ML-r2SCAN predicts that Ce3Si9C8N4 in Pmm2 has a magnetization M of 0.012 μ_B/atom.
ML-r2SCAN gives SrZnSi in P63/mmc an ε″(633 nm) of 18.7.
ML-r2SCAN gives Ca2Cu3CdAs4 in P-4m2 an unscreened Drude plasma energy of 4.54 eV.
ML-r2SCAN gives Zr2(CN2)N2 in P-3m1 a highest polar LO phonon frequency of 2219 1/cm.
ML-r2SCAN predicts that ScNi2Ge2 in I4/mmm has an avg. Im ε_inter for λ from 800 to 2500 nm of 26.5.
ML-r²SCAN+U+rVV10 predicts that RbAgMnF4 in P21/m has a gap to the next-higher conduction band in the same spin channel of 1.89 eV.
ML-r²SCAN + SOC predicts that KUO3I in P21/m has a spin-splitting energy ΔE (CB) of 0.0 meV.
ML-r2SCAN gives Gd16Ga8O35 in P1 an n-type DOS effective mass of 1.33 m₀.
ML-r2SCAN predicts that Ba2AuGe2 in C2/m has a DFT+SOC formation energy of -0.73 eV/atom.
ML-OFR2 predicts that FeAg in P4/mmm has an energy gain of the FM state over the most stable alternative spin configuration of 31 meV per magnetic atom.
ML-r²SCAN shifted to the HSE06 gap predicts that BaGdVO5 in P-1 has a Δn (long-wavelength limit) of 0.063.
ML-DD-RSH-CAM predicts that the Li_Zn defect in CdZnO2 in Pna21 (remark: further charges may be stable) has an Ec − ε(0/−) of 1.58 eV.
ML-r²SCAN+rVV10 with HSE06 band edges predicts that I4/mmm Pt2Si(101) on Fm-3m Li3Sb(111) (remark: this method failed a lab check) has a p-type Schottky barrier of 0.13 eV.
ML-r2SCAN gives SmLaZn4 in F-43m a T_lum (film thickness 10 nm) of 22.3 %.
ML-r2SCAN gives Lu7Ta8AcO32 in C2 an atomisation energy per atom of 7.44 eV/atom.
ML-HSE06 gives LiNb2O3(OH) in P21/m a density of 5.25 g/cm³.
ML-r²SCAN+rVV10 shifted to the HSE06 gap predicts that C32H28Cl2CuTi4O2 in P-1 has a zero-frequency electronic refractive index of 1.92.
ML-r2SCAN gives MgPtAuGa in Pmmm a product of electrical resistivity ρ and carrier mean free path λ of 9.9 ×10⁻¹⁶ Ω m².
ML-r²SCAN+D4 predicts that bismuth oxyfluoride (BiOF) in Pnma has a predicted direct band gap of 3.88 eV.
ML-r²SCAN+U gives Co6Ni9Bi7O37 in P4/mmm an electronic DOS at the Fermi energy of 0.140 per eV per atom.
ML-r2SCAN gives NaDyO2 in P21/c an αe of 5.82 Å³ per formula unit.
ML-r2SCAN predicts that Hf3MnIr2Ga2Co in Amm2 has an imaginary part of the interband dielectric function at 0.5 eV of 50.
ML-r2SCAN gives AcLa3Cu2Pd5 in P-421m a real part of the dielectric function at 633 nm of 0.9.
ML-r2SCAN predicts that AlSi3Ir3 in C2/m has an rms electron group velocity at EF of 5.82 ×10⁵ m/s.
ML-r2SCAN gives Ba4Pt3Cu in Pmm2 a CIELAB lightness L* of 70.2.
ML-r²SCAN+U predicts that AgPbF6 in P-1 has a F_vib including zero-point energy at 600 K of -129 meV atom⁻¹.
ML-r²SCAN+rVV10 gives K4GeP2S8 in Ibam a Debye temperature from the mean phonon frequency of 415 K.
ML-r2SCAN predicts that La2CuB2 in I4/mmm has a spectral width of the hyperbolic regime of 0.000 eV.
ML-r²SCAN+U predicts that BaV5O10 in P1 has a DFT+SOC formation energy of -2.72 eV/atom.
ML-r2SCAN gives Sr5(BO3)3Br in C2221 a maximum longitudinal piezoelectric voltage coefficient of 57 mV m/N.
ML-r2SCAN gives Rh4Co in I4/mmm a magnetization M of 0.005 μ_B/atom.
ML-r²SCAN+rVV10 gives Ag(111) on Li-ended LiAlO2(101) (γ-LiAlO2 structure) an interfacial spacing d of 1.99 angstrom.